1L-WS$_{2}$ contacted by ZrTe$_{2}$ was studied in ML-r²SCAN+rVV10 with HSE06 band edges (remark: this method failed a lab check), where its electron barrier equals 1.19 eV.

A neutral vacant O site in Ba$_{4}$Ga$_{6}$O$_{13}$ (space group Iba2) (O-rich) was studied in ML-r²SCAN, where its formation energy equals 3.65 eV.

Mg$_{2}$Sn$_{2}$Hg$_{2}$Te$_{3}$O$_{17}$ (space group C2/m) was studied in ML-r²SCAN, where its mean lattice thermal conductivity with one isotope of each element at 300 K by the Boltzmann equation in r2SCAN equals 4.8 W/(m K).

H$_{36}$C$_{24}$S$_{3}$N$_{4}$O$_{4}$ (space group Cmm2) was studied in ML-r²SCAN+rVV10, where its static dielectric constant equals 3.66.

Within ML-r²SCAN with HSE06 band edges, O on F's site in CoF3 (space group R-3c) (remark: further charges may be stable) is found to have a transition level above valence band (0/-1) of 3.42 eV.

Within ML-r²SCAN+U, MgVO(PO$_{4}$) (space group C2/c) is found to have an electron effective mass of 2.63 m_e.

Sr3Au4Sn2 (space group C2/m) was studied in ML-r²SCAN, where its plasma frequency equals 3.41 eV.

the Zr$_{5}$Ag$_{3}$ (310) surface (space group I4/mcm) was studied in ML-r²SCAN, where its work function equals 3.74 eV.

Within ML-r²SCAN+rVV10, amorphous Pb$_{35.3}$B$_{13}$O$_{45.5}$N$_{6.2}$ (remark: a learned potential made the glass) is found to have a formation energy of -1.59 eV/atom.

Ba$_{2}$SGe (space group P2$_{1}$/m) was studied in ML-r²SCAN, where its plasma frequency equals 1.33 eV.

I41/amd BaCu2O2(001) on Pnma Sb2S3(101), fit 3 was studied in ML-r²SCAN+rVV10 with HSE06 band edges, where its valence offset (film less substrate) equals 0.64 eV.

Ge$_{3}$WN$_{6}$ (space group Cm) was studied in ML-r²SCAN, quasi-harmonic to first order, where its mean linear thermal expansion at 300 K by r2SCAN equals 3.4 10⁻⁶/K.

C$_{20}$H$_{14}$F$_{2}$Br$_{2}$ (space group P2$_{1}$) was studied in ML-HSE, where its estimated band gap equals 3.88 eV.

Within ML-r²SCAN, a neutral vacant Zn site in Zr$_{3}$Zn$_{3}$O (space group Fd$\bar{3}$m) (Zn-rich) is found to have a formation energy of 2.14 eV.

A neutral vacant vanadium site in V$_{13}$Mn$_{2}$ (space group P$\bar{1}$) (V-rich) was studied in ML-r²SCAN, where its formation energy equals 2.44 eV.

MnAl$_{2}$Co$_{10}$Pd$_{21}$ (space group Cm) was studied in ML-r²SCAN, where its formation energy equals -0.17 eV/atom.

amorphous SeS (atomic ratio Se:S = 63:37) was studied in ML-HSE (remark: a learned potential made the glass), where its estimated gap without tail states equals 2.56 eV.

the BaAuSi (011) surface (space group Pbcm) was studied in ML-r²SCAN, where its work function equals 2.18 eV.

CdIn$_{2}$Te$_{4}$ (space group I$\bar{4}$) was studied in ML-HSE, where its electronic permittivity equals 8.1.

Ca$_{3}$Pb$_{2}$(BO$_{3}$)$_{3}$Br (space group C222$_{1}$) was studied in ML-r²SCAN, where its hole mass equals 1.78 m_e.

the Y$_{5}$Os$_{4}$Zn$_{10}$ (100) surface (space group P4/mbm) was studied in ML-r²SCAN, where its work function equals 3.53 eV.

an InGaP (93.75% In)/Al$_{0.8125}$Ga$_{0.1875}$As$_{0.75}$Sb$_{0.25}$ heterostructure, strained to InP (001) was studied in ML-HSE06 + SOC (remark: this method failed a lab check), where its hole barrier from the first layer into the second equals -0.37 eV.

Within ML-r²SCAN, oxygen in nickel at 900 K is found to have a free energy of segregation to grain boundaries of -1.26 eV.

Within ML-r²SCAN+rVV10, the (201) surface of PaSc3Se4 (space group Cmmm) is found to have a surface energy of 0.73 J/m2.